Within ML-r2SCAN shifted to the HSE06 gap, PdRbCsIF9 (Cm, no. 8) is found to have a refractive index at long wavelengths of 1.60.
Within ML-r2SCAN shifted to the HSE06 gap, CeLi2Rb2O4 (Fddd, no. 70) is found to have a refractive index at long wavelengths of 1.82.
Cs4BaU3O12 (Im-3m) was studied in ML-r2SCAN shifted to the HSE06 gap + spin-orbit coupling, where its refractive index at long wavelengths equals 2.00.
Al2CaGeN4 (I-42m, no. 121) was studied in ML-r2SCAN shifted to the HSE06 gap, where its refractive index at long wavelengths equals 2.14.
Ba2CoB6O12 (R-3) was studied in ML-r2SCAN+U shifted to the HSE06 gap, where its refractive index at long wavelengths equals 1.68.
Within ML-r2SCAN shifted to the HSE06 gap, Ni2BaO3 (Immm, no. 71) is found to have a refractive index at long wavelengths of 2.17.
Within ML-r2SCAN+U+rVV10 shifted to the HSE06 gap, MnBrTe2 (Pbca) is found to have a refractive index at long wavelengths of 3.04.
Within ML-r2SCAN shifted to the HSE06 gap, CoBaLiH6 (F-43m, no. 216) is found to have a refractive index at long wavelengths of 1.87.